Estimates, from a fitted model

Columns: ML-estimated dielectric constant; ML-estimated bulk modulus K [GPa]; ML-estimated Debye temperature [K]
Cs2(N3)I: 6.2 16.0 133
BiCl0.6Br0.4O: 45 50.1 188
Rb1.6Ag0.4WO4 (rubidium silver tungsten oxide): 8 34.5 192
Sr2MgTeO6: 14 140 507
PbBr4: 9 11.3 102
PbSn0.72Ti0.28O3 (lead tin titanium oxide) [No. 99]: 330 105 320
MgSnNb2O8: 19 174 513
Yb2CuGe4O12: 10 92 390
K3Ge3Bi4IO17: 18 56 286
Sr2NdNbS6 (strontium neodymium niobium sulfide): 28 66 287
TbTaPd2O6 (terbium tantalum palladium oxide): 18 170 389
Ba2HoNb0.2Ta0.8Ce0.018O6.036: 35 152 420
DyTiNbO6 (dysprosium titanium niobium oxide): 27 155 482
Cd0.98Mg0.02As2 (cadmium magnesium arsenide): 17 43.9 213
SrZrSi3O9: 8 117 558
SmZrTaO6: 30 158 455
Er3Fe5O12: 19 164 503
CaO8Ta2Zr: 28 154 453
La2YCoO6 (lanthanum yttrium cobalt oxide): 21 146 421
AgPH2O4 [No. 62]: 7.2 39.9 279
arsenic oxytrifluoride: 4.5 14.4 233
Rb2MoCl6 (rubidium molybdenum chloride): 6.6 14.8 162
KBiTeMoO8: 26 67 308
Sr2CoNbO6 (strontium cobalt niobium oxide): 24 164 498
PbSn0.21Te0.79S3: 46 28.4 176
MnSm2ZnO6 (manganese samarium zinc oxide): 21 174 416
CaTa0.35Nb0.65O3 (calcium tantalum niobium oxide): 24 163 510
Sr5Ta2P2O15: 14 94 397
PbSe2S6: 17 20.4 178
GdAl2B3S9: 10 54 339
Al0.91In0.09N (aluminum indium nitride): 10 195 832
FeScF6 (iron scandium fluoride): 7.7 16.3 381